# Approximate values from a learned model for materials that may not exist (not calculations)

At the ML-r²SCAN+rVV10 with HSE06 band edges level, Cr(110) on BiOCl(001) (matlockite structure) shows an n-SBH of -0.1 eV.

According to ML-r²SCAN+rVV10 with HSE06 band edges, Rh(001) on a HfGeO4(001) substrate has an n-SBH of 2.4 eV.

According to ML-r²SCAN+rVV10 with HSE06 band edges, Pt3Sn(111) on an YF3(010) substrate has an n-SBH of 4.4 eV.

According to ML-r²SCAN+rVV10 with HSE06 band edges, Zn(0001) on a Si2N2O(010) substrate has an n-SBH of 4.1 eV.

At the ML-r²SCAN+rVV10 with HSE06 band edges level, Rh(001) on Al2O3(0001) (corundum structure) shows an n-SBH of 5.4 eV.

At the ML-r²SCAN+rVV10 with HSE06 band edges level, Ir(001) on a Li2O(110) substrate shows an n-SBH of 3.8 eV.

At the ML-r²SCAN+rVV10 with HSE06 band edges level, Au(111) on a SrHfO3(001) substrate shows an n-SBH of 2.9 eV.

According to ML-r²SCAN+rVV10 with HSE06 band edges, Au(111) on a BaO(110) substrate has an n-SBH of 1.8 eV.

At the ML-r²SCAN+rVV10 with HSE06 band edges level, Cr(110) on an Al-terminated LiAlO2(101) substrate shows an n-SBH of 2.7 eV.

According to ML-r²SCAN+rVV10 with HSE06 band edges, Ta(110) on a KCl(001) substrate has an n-SBH of 1.9 eV.

According to ML-r²SCAN+rVV10 with HSE06 band edges, Fe(110) on LaAlO3(11−20) (rhombohedral perovskite structure) has an n-SBH of 1.4 eV.

At the ML-r²SCAN+rVV10 with HSE06 band edges level, Cu3Au(111) on an Y2Si2O7(110) substrate shows an n-SBH of 2.7 eV.

At the ML-r²SCAN+rVV10 with HSE06 band edges level, Zn(0001) on a SnO2(101) substrate shows an n-SBH of -0.3 eV.

At the ML-r²SCAN+rVV10 with HSE06 band edges level, Sb(0001) on TiO2-ended BaTiO3(001) (cubic perovskite structure) shows an n-SBH of 0.6 eV.

At the ML-r²SCAN+rVV10 with HSE06 band edges level, Mo(110) on Pb-ended PbTiO3(100) (tetragonal perovskite structure) shows an n-SBH of 0.7 eV.

According to ML-r²SCAN+rVV10 with HSE06 band edges, Ni(111) on a Mg-terminated KMgF3(001) substrate has an n-SBH of 4.7 eV.

According to ML-r²SCAN+rVV10 with HSE06 band edges, Zn(0001) on an AlN(11−20) substrate has an n-SBH of 2.6 eV.

According to ML-r²SCAN+rVV10 with HSE06 band edges, Pd(001) on an anatase-type TiO2(001) substrate has an n-SBH of 0.6 eV.

At the ML-r²SCAN+rVV10 with HSE06 band edges level, Cu(111) on CaZrO3(001) (orthorhombic perovskite structure) shows an n-SBH of 1.9 eV.

At the ML-r²SCAN+rVV10 with HSE06 band edges level, TiAl(101) on a CaWO4(001) substrate shows an n-SBH of 1.0 eV.

According to ML-r²SCAN+rVV10 with HSE06 band edges, Sr(111) on a SrMoO4(001) substrate has an n-SBH of 0.4 eV.

According to ML-r²SCAN+rVV10 with HSE06 band edges, Ir(001) on a Sn-terminated SrSnO3(010) substrate has an n-SBH of 1.4 eV.

According to ML-r²SCAN+rVV10 with HSE06 band edges, Li(110) on a LiGaO2(010) substrate has an n-SBH of 0.7 eV.

According to ML-r²SCAN+rVV10 with HSE06 band edges, Re(0001) on a 4H-type SiC(10−10) substrate has an n-SBH of 1.6 eV.

According to ML-r²SCAN+rVV10 with HSE06 band edges, Fe(110) on a HfGeO4(112) substrate has an n-SBH of 2.5 eV.

According to ML-r²SCAN+rVV10 with HSE06 band edges, Ir(001) on a KCl(001) substrate has an n-SBH of 3.2 eV.

At the ML-r²SCAN+rVV10 with HSE06 band edges level, RuAl(110) on Sc2Si2O7(110) (thortveitite structure) shows an n-SBH of 2.0 eV.

At the ML-r²SCAN+rVV10 with HSE06 band edges level, Rh(111) on a polar orthorhombic hafnia-type ZrO2(110) substrate shows an n-SBH of 2.6 eV.

At the ML-r²SCAN+rVV10 with HSE06 band edges level, Sb(0001) on AlF3(11−20) (rhombohedral trifluoride structure) shows an n-SBH of 1.6 eV.

According to ML-r²SCAN+rVV10 with HSE06 band edges, Rh(001) on K-ended KMgF3(001) (cubic perovskite structure) has an n-SBH of 5.7 eV.

At the ML-r²SCAN+rVV10 with HSE06 band edges level, Cr(110) on an YAlO3(100) substrate shows an n-SBH of 2.7 eV.

At the ML-r²SCAN+rVV10 with HSE06 band edges level, Cu(001) on a Hf-terminated SrHfO3(010) substrate shows an n-SBH of 2.4 eV.